compound & space group & functional & hole-band spin splitting [meV] \\
\hline
Al(GeO3)I & P21/m & ML-r2SCAN with spin–orbit coupling & 0.00 \\
cubic YScF6 & Fm-3m & ML-r2SCAN with spin–orbit coupling & 0.00 \\
CaBr2F8 & I-4 & ML-r2SCAN with spin–orbit coupling & 3.04 \\
trigonal SrZnO2 & P321 & ML-r2SCAN with spin–orbit coupling & 2.42 \\